compound & space group & case & method & remark & result \\
\hline
amorphous SiO2/HfO2 stack with an oxide layer whose cations are 50% samarium and 50% gadolinium & - & - & ML-r2SCAN & a learned potential made the glass; this method failed a lab check; the HfO2 is largely crystalline & ΔVT -0.48 V \\
Sr3Ac3Fe2O2 & Pm-3m & - & ML-r2SCAN & - & bulk modulus 47 GPa \\
Ca5TeO4 & I-4m2 & Te_Ca & ML-HSE06 & further charges may be stable & (0/+) level relative to the valence band maximum 0.5 eV \\
Al4O4Se3 & Amm2 & - & ML-r2SCAN & - & clamped-ion permittivity ε∞ computed with the r2SCAN functional 6.7 \\
two-layer AgC2N2H2Te2Br slab & - & - & ML-r2SCAN+rVV10 & this method failed a lab check & ideal work of separation 0.31 J m⁻² \\
interface of In0.1875Al0.3125Ga0.5Sb with InSb, (001) orientation, at the in-plane lattice constant of InP & - & - & ML-HSE06 + spin-orbit coupling & this method failed a lab check & valence band step from InSb to In0.1875Al0.3125Ga0.5Sb -0.3 eV \\
Co63Ta16B21 glass (at.%) & - & - & ML-r2SCAN & a learned potential made the glass & dens. 10.6 g/cc \\
Rb3Cu3As2Se13S2 & Cm & V_Se, optimal growth conditions for forming the defect & ML-r2SCAN with HSE06 band edges & further charges may be stable & defect formation energy with EF halfway between the VBM and CBM 0.5 eV \\
P63/mmc Ta2AlC(0001) on P4/mmm TiAl(101) & - & - & ML-r2SCAN+rVV10 & this method failed a lab check & work of separation W_sep 4.8 J m⁻² \\
CaNi8Cu22Mg & C2/m & (001) surface & ML-RPBE & - & DFT-RPBE adsorption energy E_ads of H -0.4 eV \\
interface of SrSnO3 with Sr0.5Ba0.5ZrO3, (001) orientation, at the in-plane lattice constant of PbSnO3 & - & - & an ML model of a dielectric-dependent hybrid + spin-orbit coupling & this method failed a lab check & valence band step from Ba0.5Sr0.5ZrO3 to SrSnO3 -0.1 eV \\
Y2ZnSe4 spinel(100) & - & from the bulk band edges & ML-r2SCAN+rVV10 & - & ionization energy 5.8 eV \\
Mg2Al2Cr2SiS6 & P-1 & - & ML-r2SCAN & without LO-TO splitting & ω_max(Γ) 456 cm-1 \\
Pna21 LiB3O5(100)/R-3c Al2O3(0001), coincidence cell 2 & - & - & ML-r2SCAN+rVV10 with HSE06 band edges & - & valence band step from Al2O3 to LiB3O5 -1.2 eV \\
SiO2–La2O3–SrO glass (74 mol% SiO2, 15.6 mol% La2O3, 10.4 mol% SrO) & - & - & ML-r2SCAN+rVV10 & a learned potential made the glass & Young's modulus 70 GPa \\
monolayer phosphorene/Pt(100) interface & - & - & ML-r2SCAN+rVV10 & - & unrelaxed work of adhesion 3.6 J m⁻² \\
Al0.8125Ga0.1875P/Ge on InP(001) & - & - & ML-HSE06 + spin-orbit coupling & this method failed a lab check & conduction band step from Al0.8125Ga0.1875P to Ge 0.0 eV \\
Hg(NO3)2 & Pa-3 & - & ML-r2SCAN & without LO-TO splitting & ω_max(Γ) 1453 cm-1 \\
IrNiBe2 & Fm-3m & - & ML-PBEsol & - & ρ(300 K) 4.0 μΩ-cm \\
Ag6SeTe2 & C2/m & - & ML-r2SCAN & - & heat of formation -0.1 eV atom⁻¹ \\
R-3m NaErS2(10-14) on Cc Cu2GeS3(010) & - & - & ML-r2SCAN+rVV10 & this method failed a lab check & work of separation W_sep 0.8 J m⁻² \\
DyCuW2O8 & P-1 & - & ML-r2SCAN & - & effective mass of a hole (m*h) 4 m_0 \\
Mn3NiN & Pm-3m & - & ML-PBEsol & - & ρ(300 K) 98 μΩ-cm \\
SnTe & Pnma & V on Sn's site, in the growth that favours it most & ML-r2SCAN+rVV10 with HSE06 band edges & further charges may be stable & defect formation energy with EF halfway between the VBM and CBM 1.2 eV \\